Calculated results with some random noise added

Calculations on Sn on Hf's site next to interstitial H in monoclinic HfO2 [P21/c] with approximate HSE06 yield a complex binding energy for E_F at midgap (> 0 is attractive) of 0.18 eV.